Crystal	Symmetry	System	Functional	Remark	Ionization energy [eV]
InGaAs2	I-42d	(101) surface	ML-r²SCAN+rVV10	-	5.01
ordered SrSmGa₀.₇₅Al₀.₂₅O₄	P-1, triclinic	(001) facet	ML-DFT (r2SCAN)	4f levels left out	5.14
Ca₃Bi₂Te₆	Pc, monoclinic	(010) facet	ML-DFT (r2SCAN)	-	5.12
C₆H₁₄O₂S₂	P-1, triclinic	(010) facet	ML-r²SCAN+rVV10	-	5.10
Zn₂Fe₃RhS₄O₄	P-1, triclinic	(01-1) facet	ML-r²SCAN+U+rVV10	-	5.85
SrZn3Lu8O16	Pmc21	(010) surface	ML-DFT (r2SCAN)	-	5.70
rocksaline MgMoN₂	-	(0001) facet	ML-DFT (r2SCAN)	-	3.49
Bi₂Se₄Cl₇	P-1, triclinic	(02-3) facet	ML-r²SCAN+rVV10	-	6.71
BeGa₃As₃Se	Pmn2₁, orthorhombic	(010) facet	ML-DFT (r2SCAN)	-	5.16
ScFeTe₃	R-3c, rhombohedral	(11-20) facet	ML-DFT (r2SCAN)	-	5.25
BaY2MnHPO2Cl2	R3m	(11-20) surface	ML-DFT (r2SCAN)	-	3.81
TiWRe₂N₆	C222₁, orthorhombic	(001) facet	ML-DFT (r2SCAN)	-	3.69